Rough figures, taken from calculations and perturbed at random

Compound	Symmetry	System	Functional	Result
Si2N2O	Cmc21	C_N-V_N pair in the 0 charge state, orthorhombic	approximate r2SCAN	diffusion barrier (along [0 0 1]) 5.1 eV
ZnSe	F-43m	mobile interstitial K in charge state +1, zinc-blende	approximate r2SCAN	diffusion barrier (in all three dimensions) 0.12 eV
TiO2	I41/amd	He on interstitial sites, q = 0, anatase	approximate r2SCAN	energy barrier for diffusion (excluding formation) (in all three dimensions) 0.4 eV
SiC	-	Ru_i [+2], 3C	approximate HSE06	kinetic barrier to long-range diffusion (in all three dimensions) 3.6 eV